Note: every value here is a machine-learned estimate of the named method's result; none was calculated or measured. Some random noise has been added.

For an overlayer of Mo(110) on Si-ended CoSi(111) (FeSi structure) with 8.0e14 Zr atoms per square centimetre at the buried interface (remark: this method has passed no lab check, and failed one on pairs that react), we find the surrogate r2SCAN+rVV10 relaxed adhesion energy (work per area to split the interface, minimized over which surface keeps the impurity) to be 4.63 J/m².
For rutile SnO2 with the Ge-on-Sn substitution sitting right next to Zr at a site normally held by Sn, the surrogate HSE06 pair dissociation energy (energy needed to split the neutral pair into isolated neutral defects) is 0.10 eV.
Entry for a complex of substitutional Se on the Ge site and F occupying one Ge site at nearest-neighbour separation in SiGe (F-43m) (remark: all defects neutral): surrogate HSE06 pair binding energy = 1.6 eV.
For the neutral binding energy (referenced to the two isolated neutral defects, positive if pairing is favoured) of Te on a host lattice site as a nearest neighbour of F on the Si sublattice in silicon, surrogate HSE06 yields about 2.4 eV.
Checked the surrogate HSE06 pair binding strength (energy by which the neutral pair lies below its separate neutral constituents) for a defect pair in bixbyite Y2O3 with the Co_Y substitutional defect next to the Y vacancy and got 0.8 eV.
As for the Ni(111)/baddeleyite-type ZrO2(001) interface after the addition of a sheet density of 6.2e14 O atoms per cm² (remark: not checked against measurements), the relaxed work of separation with surrogate r2SCAN comes out at 1.22 J/m².
The relaxed separation work that surrogate r2SCAN+rVV10 assigns to the Pd(001)/Sr-ended SrHfO3(101) (orthorhombic perovskite structure) stack with a sheet density of 6.0e14 C atoms per cm² between the layers (remark: this method failed a lab check: a work of adhesion's change between two substrates) is 1.3 J/m2.
When SiGe, ordered as zinc blende (the real alloy is random) containing an extra Ta atom between lattice sites and one Ta atom in an interstitial position as nearest neighbours is treated with surrogate HSE06, the defect-pair binding energy (all species neutral, positive for attraction) is 1.00 eV.
Turning to NaCl(110) (rock salt structure) covered first with S impurities at 1.0e15 cm⁻² and then with Pb(111) (remark: not checked against measurements), the surrogate r2SCAN interfacial work of separation amounts to 0.2 J/m2.
The defect binding energy (pair and separate parts all uncharged, positive means bound) for the nearest-neighbour pair of substitutional H on the As site and Te occupying one As site in zinc-blende GaAs, according to surrogate HSE06, is 1.4 eV.
Here the pair stabilization energy (energy saved by combining two neutral defects into a neutral complex) for a pair of adjacent defects in monolayer MoTe2 comprising a single Cl adatom and Fe at a site normally held by Te is given by surrogate HSE06 as about 3.0 eV.
The surrogate r2SCAN+rVV10 data give the relaxed adhesion energy (work per area to split the interface, minimized over which surface keeps the impurity) for Ag(001) on Ti-ended 211 MAX-type Ti2SC(0001) with 3/4 ML of Mg where the two meet (remark: this method has passed no lab check, and failed one on pairs that react) as 2.2 J/m².
We report the surrogate r2SCAN relaxed work of separation (impurity left on the energetically preferred surface) for the Ga(010)-on-ζ-Fe2N-type W2C(111) interface carrying F at 7.5 atoms per nm² (remark: not checked against measurements) as 1.0 J/m².
